formula  symmetry  case  theory  remark  result
CaMgNbGaO6  #31  Nb(Ga) defect  ML-HSE06  further charges may be stable  (0/-) acceptor level above the valence band 4.54 eV
P63/mmc V2GaC(10-10) on Pnma Ni2Ge(001)  -  -  ML-r2SCAN+rVV10  this method failed a lab check  work of separation per unit area 2.78 J m-2
interface of InAlP (In content 6.25%) with Ge, strained to Ge (001)  -  -  ML-HSE06 + SOC  this method failed a lab check  valence band step from the second layer to the first layer -1.41 eV
Zr6CuIn2  #189  -  ML-r²SCAN  -  elastic shear modulus 50 GPa
Ir6Al5B2  #189  B/Ir site exchange, charge: 0  ML-r²SCAN  -  E_f (close antisite pair) 2.85 eV
TlScIn2Cl6(31-42) surface  #148  from the bulk band edges  ML-HSE06  -  ionization potential (IP) 6.49 eV
amorphous SiBAlOxNy (Si:B:Al = 85:8:7, O:N = 46:54)  -  -  ML-r2SCAN+rVV10  a learned potential made the glass  Young modulus 166 GPa
amorphous Ti0.39Bi0.37Ga0.19La0.05O1.695  -  -  ML-r²SCAN  a learned potential made the glass  zero-frequency dielectric constant 25.4